K2Li2PuS4 [C2/m, no. 12] was studied in ML-r2SCAN shifted to the HSE06 gap, where its refractive index at long wavelengths equals 2.2.
Within ML-r²SCAN, TbCuS2 [Pnma, no. 62] is found to have a zero point energy of 33 meV/atom.
Within ML-r2SCAN+rVV10, Ba6Te5Se [C2/m, no. 12] is found to have an elastic constant (C13) of 25 GPa.
Within ML-r²SCAN, La4Pd12Si [Im-3m, no. 229] is found to have a Debye temperature of 200 K.